We used a machine-learned model to estimate what the named method would give for every value below; these are not calculations or measurements. Some random noise has been added.

Entry for silicon at a site normally held by Se next to the carbon adatom in WSe2 monolayer: ML-estimated HSE06 hybrid DFT defect-pair binding energy (all species neutral, positive for attraction) = 2.89 eV.
Checked the ML-estimated r2SCAN meta-GGA bulk-to-interface transfer energy (dopant energy at the best interface site minus that in the semiconductor) for interstitial carbon at the interface of Si (111) with an overlayer of V3Sn (remark: an idealized interface) and got -2.1 eV.
The ML-estimated HSE06 hybrid DFT prediction for the attachment energy (one extra neutral interstitial joining a neutral cluster, positive if bound) of the vacancy-dopant cluster BiV in diamond-cubic Ge (Fd-3m) after capturing the Hf_i defect is 2.7 eV.
The ML-estimated r2SCAN+rVV10 data give the interfacial work of separation (both surfaces relaxed, impurity retained by the one that binds it more strongly) for the TiN (001)-on-Ti-terminated Ti3SiC2 (0001) interface carrying 0.18 ML of hydrogen (remark: this method has passed no lab check, and failed one on pairs that react) as 2.18 J/m2.
For tellurium occupying one Si site in the interfacial region of YIn3/Si (110) (remark: an idealized interface), ML-estimated r2SCAN meta-GGA gives the interfacial segregation energy as -2.83 eV.
For reference, the ML-estimated r2SCAN+rVV10 interfacial work of separation for Rh (001) deposited over fluorine at 0.42 monolayer coverage on CaTiO3 (100) (remark: this method failed a lab check: a work of adhesion's change between two substrates) is 2.2 J/m2.
System: one sulfur atom in an interstitial position attached to a vacancy whose nearest neighbours include four P in diamond cubic silicon (remark: all defects neutral); functional: ML-estimated HSE06 hybrid DFT; stepwise interstitial binding energy: about 1.2 eV.
Our ML-estimated HSE06 hybrid DFT estimate of the binding energy for neutral pair from neutral constituents (energy released on pairing) for the N_i–V_Mo complex in 2H-MoS2 (P6_3/mmc) is about 2.3 eV.
The ML-estimated r2SCAN+rVV10 data give the relaxed work of separation (impurity left on the energetically preferred surface) for NiAl (110)/baddeleyite-structured HfO2 (111) with 6.2 manganese atoms per square nanometre between film and substrate (remark: this method failed a lab check: a work of adhesion's change between two substrates) as about 1.76 J/m2.
Evaluating the work of separation (relaxed separated slabs minus the joined interface, per unit area, with the impurity on its preferred side) for Bi (0001) in contact with B-terminated HfB2 (0001) across an interface containing 7.2 atoms of boron per square nanometre (remark: this method has passed no lab check, and failed one on pairs that react) with ML-estimated r2SCAN+rVV10 gives 0.7 J/m2.
The ML-estimated r2SCAN meta-GGA data give the relaxed work of separation for the Y (0001)/tetragonal zirconia-structured ZrO2 (001) stack with chlorine impurities at 2.1e14 cm⁻² between the layers (remark: not checked against measurements) as 1.5 J/m2.
The ML-estimated HSE06 hybrid DFT prediction for the binding energy (positive if they attract) (between neutral defects) of interstitial Mn next to interstitial vanadium in diamond-cubic Ge (Fd-3m) is about 2.0 eV.
[ML-estimated HSE06 hybrid DFT] The complex binding energy for neutral pair from neutral constituents (> 0 is attractive) for interstitial Ag next to interstitial W in C (Fd-3m) is about 4.8 eV.
For a layer of Sb (0001) on a substrate of Sr-terminated SrMoO3 (001) with hydrogen at 8.0 atoms per nm² sandwiched between them (remark: not checked against measurements), ML-estimated r2SCAN meta-GGA gives the work of adhesion (energy per area to part the interface into relaxed surfaces, leaving the impurity where the energy is lower) as 0.2 J/m2.
The ML-estimated r2SCAN meta-GGA data give the bulk-to-interface segregation energy for the Hf_i defect sitting between the V5Si3 film and the SiGe (100) surface (remark: an idealized interface) as -3.2 eV.
Question: For Co (0001) deposited over 10.2 atoms/nm² of chlorine on PdCoO2 (01-12) (remark: not checked against measurements), what is the relaxed work of separation in ML-estimated r2SCAN meta-GGA? Answer: about 0.4 J/m2.
ML-estimated HSE06 hybrid DFT binding energy (positive if they attract) (between neutral defects) for the boron–beryllium complex (B(i)–Be(Ge)) in diamond-cubic germanium: 1.9 eV.
According to ML-estimated HSE06 hybrid DFT, the E_bind (isolated defects minus complex) for neutral pair from neutral constituents for Re on In's site next to interstitial Ru in bixbyite In2O3 (Ia-3) equals about 0.85 eV.
